Estimates, from a fitted model

ML-estimated band gap [eV]:
YbSe4I3: 1.34
Ca0.5Ba1.5In2O5: 3.21
CdH3C2ON3Cl2: 4.59
Mo0.26W0.74S2: 2.07
Ta3Cd6As2N3O14: 2.97
H2SnC4O4N4: 4.11
terbium(III) telluride: 0.76
Sr2EuSbO6 (P2_1/c): 3.12
Bi2As2Te3Se3: 0.34
Li0.4Na0.6Cl: 8.45
As0.17P0.83: 0.17
K2SrTcSnO6: 1.94
KCu3Ti0.94P0.06S4: 2.06
Ba3Ti2O7 (I4/mmm): 3.31
Sn0.51Ge0.49Se: 0.95
K0.8Cs0.2NaS: 3.26